Approximate values from a learned model for possibly hypothetical materials (not first-principles results):

Task: estimate the ML-r2SCAN with hybrid band edges result for amorphous Hf0.9Sr0.1O1.63N0.18 on GaN (remark: a learned potential made the glass; this method failed a lab check).
Answer: conduction band offset (barrier for electrons) 1.75 eV

Task: estimate the ML-DFT-r2SCAN result for monoclinic RbTlHf4Nb4ON [P2/m, monoclinic].
Answer: formation enthalpy -0.81 eV/atom

Task: estimate the ML-r2SCAN+rVV10 result for R-3m CuAlO2(01-12) on R-3c Ga2O3(0001) (remark: this method failed a lab check).
Answer: interfacial work of separation 1.14 J m-2

Q: What does ML-DFT-r2SCAN give for AcCaRbO3 [C2/m]?
A: The hole eff. mass is 2.79 m_0.

Task: estimate the ML-DFT-r2SCAN result for tetragonal Th4PaO10 [I4/m, tetragonal].
Answer: estimated energy band gap 0.40 eV

Task: estimate the ML-r2SCAN+rVV10 result for amorphous Nb14.8Ti9.6Si6.5O69.1 (remark: a learned potential made the glass).
Answer: mass density (ρ) 3.76 g/cm3

Task: estimate the ML-DFT-r2SCAN result for amorphous Si–Al–B–O–N (15.7 at.% Si, 14.9 at.% Al, 8.6 at.% B, 49.3 at.% O and 11.6 at.% N) (remark: a learned potential made the glass).
Answer: low-frequency dielectric constant 5.96

Task: estimate the ML-r2SCAN+U result for Al4Ni2O9 [P-3c1] (remark: without LO-TO splitting).
Answer: highest optical phonon frequency at Γ 762 cm⁻¹